Ca$_3$MoN$_4$ (Pbca) was studied in ML-DFT-r2SCAN, where its incompressibility equals 82 GPa.
Sc$_3$Te$_4$ (Cmmm) was studied in ML-DFT-PBEsol, where its incompressibility equals 52 GPa.
Within ML-DFT-r2SCAN, YNbN$_2$ (Pnma) is found to have an incompressibility of 221 GPa.
Yb$_2$CoC$_4$ (Ibam) was studied in ML-DFT-r2SCAN, where its incompressibility equals 121 GPa.
Zr4TlC3 (R-3m) was studied in ML-DFT-r2SCAN, where its incompressibility equals 162 GPa.
HfPt$_3$Ga$_2$ (Pmma) was studied in ML-DFT-r2SCAN, where its incompressibility equals 189 GPa.
Within ML-DFT-r2SCAN, PrHfSbO$_6$ (P312) is found to have an incompressibility of 145 GPa.
CoMgMn2O6 (P21) was studied in ML-DFT-r2SCAN, where its incompressibility equals 182 GPa.